{"formula": "Ti2V2Cr2CN", "sg": "Pmm2", "xc": "ML-r2SCAN meta-GGA", "modulus of rigidity [GPa]": 126}
{"formula": "amorphous titanium-cobalt-niobium (61 at.% Ti, 24 at.% Co and 15 at.% Nb)", "xc": "ML-r2SCAN meta-GGA", "remark": "a learned potential made the glass; the modulus is about 15% above a fully relaxed glass's", "modulus of elasticity [GPa]": 101}